Machine-learning estimates, not calculations

* Fm-3m HgPo(110) grown on Pnma GdGaO<sub>3</sub>(100): surrogate r2SCAN+rVV10 (remark: this method failed a lab check: work of separation) ideal work of separation 0.7 J/m^2
* Pm-3m Cu<sub>3</sub>Au(111) grown on Fm-3m PtIn<sub>2</sub>(111): surrogate r2SCAN+rVV10 ideal work of separation 2 J/m^2
* Pm-3m Ti<sub>3</sub>AlC(100) grown on Cmcm TiSi<sub>2</sub>(001): surrogate r2SCAN+rVV10 ideal work of separation 3 J/m^2
* Pm-3m LaPd<sub>3</sub>(100) grown on C2/m Hf<sub>2</sub>Te(001): surrogate r2SCAN+rVV10 ideal work of separation 2.3 J/m^2
* Fm-3m Ir(111) grown on P6<sub>3</sub>mc InN(0001)B: surrogate r2SCAN+rVV10 (remark: this method failed a lab check: work of separation) ideal work of separation 3 J/m^2
* P6<sub>3</sub>/mmc Nb<sub>2</sub>AlC(0001) grown on I4/mmm TiAl<sub>3</sub>(001): surrogate r2SCAN+rVV10 ideal work of separation 4.6 J/m^2
* Fm-3m Rh(100) on Pnma La2TiO5(001): surrogate r2SCAN+rVV10 (remark: this method failed a lab check: work of separation) ideal work of separation 1.7 J/m^2
* P-6m2 TaN(10-10) on P6/mmm BaAg5(10-10): surrogate r2SCAN+rVV10 ideal work of separation 1.7 J/m^2
* Cmcm CaAg(111) grown on C2/m Ni<sub>3</sub>Sn<sub>4</sub>(001): surrogate r2SCAN+rVV10 ideal work of separation 1.8 J/m^2
* Ni(001)–LiGaO<sub>2</sub>(100) interface: surrogate r2SCAN+rVV10 (remark: this method failed a lab check: a work of adhesion's change between two substrates) ideal work of separation 2.2 J/m^2
* P213 ZrOS(110) on Fd-3m ZnCr2O4(110): surrogate r2SCAN+rVV10 ideal work of separation 2 J/m^2
* F-43m ThNiSn(110) grown on P4<sub>2</sub>/m PdS(110): surrogate r2SCAN+rVV10 ideal work of separation 2.6 J/m^2